Machine-learning estimates (not first-principles results).

When orthorhombic lanthanum hafnium oxide (La₂HfO₅) (No. 62) (at T = 300 K) is calculated with ML-DFT-r2SCAN, the lattice thermal conductivity at a grain size of 100 nm is 2.4 W m-1 K-1.
We ran ML-DFT-r2SCAN on triclinic La₂₁Y₃Ir₁₆C₁₆N₂₄ (No. 1) and found that its ε2^inter(1.25 eV) is 8.
When tetragonal Mn₄IrCu₃ intermetallic (No. 99) is calculated with ML-DFT-r2SCAN, the cohesive energy of the solid is 4.1 eV atom⁻¹.
We ran ML-DFT-r2SCAN on tetragonal yttrium nickel ruthenium boride (YNi₂RuB) (No. 123) and found that its ratio of absorption cross-section to particle volume for a small sphere suspended in water at wavelengths of 400 to 700 nm is 14 μm²/μm³.
We ran ML-r²SCAN+U on orthorhombic potassium lithium cobalt selenide (KLiCoSe₂) (No. 66) and found that its estimated change in the smallest direct energy gap per unit volumetric strain is 1.1 eV.
When monoclinic BaAgAsSe₃ (No. 10) is calculated with ML-r²SCAN+rVV10, the estimated band gap volume deformation potential is 0.5 eV.
When trigonal silver gold gallium selenide (AgAuGa₂Se₄) (No. 164) is calculated with ML-DFT-r2SCAN, the modulus of elasticity is 42 GPa.
We ran ML-DFT-HSE06 on tetragonal radium barium sulfide (Ra₄BaS₅) (No. 87) and found that its estimated smallest direct band-gap energy Eg,dir is 3.2 eV.
We ran ML-r²SCAN+rVV10 on KGeSnSe (Pca21) and found that its estimated smallest direct band-gap energy Eg,dir is 1.1 eV.
We ran ML-r²SCAN shifted to the HSE06 gap on monoclinic Si₂ON₂ (disilicon dinitride oxide) (No. 14) and found that its direct-transition absorption coefficient α(589 nm) is 0 per μm.
We ran ML-r²SCAN with HSE06 band edges on a film of LaOs₂ on AlGaAs₂(001) (remark: this method failed a lab check) and found that its p-type SBH is 1.2 eV.
When SrCuGe2 (R-3m) is calculated with ML-DFT-r2SCAN, the mass per unit volume is 5.7 g/cm³.